Estimated by a model fitted to DFT

Crystal, Symmetry, Case, Method, Remark, Result
alpha-Al2O3, R-3c, In–Nb complex (InAl–NbAl), ML-predicted HSE, -, "pairing energy (neutral pair from neutral constituents, positive if bound) 0.21 eV"
hexagonal La2O3, P-3m1, "interstitial Ta (Ta_i) diffusion, q = +4", ML-predicted r²SCAN, -, migration barrier 1.78 eV
bixbyite In2O3, Ia-3, Al–Be complex (AlIn–BeIn), ML-estimated HSE, shallow levels aren't counted, (1+/2+) defect level above the top of the valence band 0.49 eV
ZnO, -, "Zn-vacancy-assisted migration of Zn-site Zr, q = 0", ML-r²SCAN, -, migration barrier 1.49 eV